Estimated by a model fitted to DFT

{"compound": "monoclinic HfO2", "space_group": "P21/c, monoclinic", "system": "vanadium interstitial defect neighboring a P atom occupying a Hf lattice site", "method": "estimated DFT-HSE06", "binding energy Eb for neutral pair from neutral constituents (energy released on pairing) [eV]": 2.27}
{"compound": "HfSiO4", "space_group": "I41/amd, tetragonal", "system": "Ge–B defect pair (GeSi–BHf)", "method": "ML-estimated DFT-HSE06", "binding energy Eb for (B_Hf-Ge_Si)^{2+} formed from B_Hf^{+} + Ge_Si^{+} (energy released on pairing) [eV]": 0.62}
{"compound": "hexagonal GaN", "system": "H–La defect pair (H_i–La_Ga)", "method": "ML-estimated DFT-HSE06", "binding energy Eb for (La_Ga-H_i)^{-} formed from La_Ga^{0} + H_i^{-} (energy released on pairing) [eV]": 0.46}
{"compound": "zinc-blende GaAs", "space_group": "F-43m", "system": "Nb on Ga's site next to Nb on Ga's site", "method": "ML-estimated DFT-HSE06", "binding energy Eb for (Nb_Ga-Nb_Ga)^{2+} formed from Nb_Ga^{+} + Nb_Ga^{+} (energy released on pairing) [eV]": 0.12}
{"compound": "m-ZrO2", "system": "O–Mg defect pair (O_i–Mg_Zr)", "method": "ML-estimated DFT-HSE06", "binding energy Eb for neutral pair from neutral constituents (energy released on pairing) [eV]": 1.25}
{"compound": "4H-SiC", "space_group": "P63mc", "system": "Ag on C's site next to Sc on Si's site", "method": "estimated DFT-HSE06", "binding energy Eb for Fermi level at the valence band maximum (energy released on pairing) [eV]": 1.83}
{"compound": "wurtzite ZnO", "space_group": "P63mc", "system": "Hf on Zn's site next to Li on Zn's site", "method": "ML-estimated DFT-HSE06", "binding energy Eb for (Hf_Zn-Li_Zn)^{+} formed from Hf_Zn^{2+} + Li_Zn^{-} (energy released on pairing) [eV]": 1.11}
{"compound": "bixbyite In2O3", "space_group": "Ia-3, cubic", "system": "C–B defect pair (CO–BIn)", "method": "estimated DFT-HSE06", "binding energy Eb for neutral pair from neutral constituents (energy released on pairing) [eV]": 2.04}
{"compound": "Ge-I", "system": "Fe–Ga defect pair (Fe_i–Ga_Ge)", "method": "ML-DFT-HSE06", "binding energy Eb for (Ga_Ge-Fe_i)^{0} formed from Ga_Ge^{-} + Fe_i^{+} (energy released on pairing) [eV]": 0.47}
{"compound": "diamond cubic Si", "space_group": "Fd-3m", "system": "Ag on Si's site next to Ge on Si's site", "method": "surrogate DFT-HSE06", "binding energy Eb for Fermi level in the middle of the gap (energy released on pairing) [eV]": 0.11}
{"compound": "alpha-Al2O3", "space_group": "R-3c", "system": "N on O's site next to Te on O's site", "method": "ML-predicted DFT-HSE06", "binding energy Eb for neutral pair from neutral constituents (energy released on pairing) [eV]": 0.73}
{"compound": "B3 AlAs", "system": "Mn–P defect pair (Mn_i–P_Al)", "method": "ML-estimated DFT-HSE06", "binding energy Eb for (P_Al-Mn_i)^{-} formed from P_Al^{0} + Mn_i^{0} + e⁻ (energy released on pairing) [eV]": 0.87}